Surrogate-model predictions

formula  system  functional  E_bind (energy released on pairing) for Bi_Si^{•} + Cl_C^{×} ⇌ (Bi_Si-Cl_C)^{•} [eV]
4H-SiC  Bi_Si-Cl_C pair  ML-predicted hybrid DFT (HSE06)  1.76